At the ML-r²SCAN level, SO<sub>3</sub> [#2] shows an estimated volumetric deformation potential of the energy gap of -0.04 eV.

At the ML-r2SCAN+rVV10 level, La<sub>3</sub>SbS<sub>6</sub> [#64] shows an estimated volumetric deformation potential of the energy gap of 3.34 eV.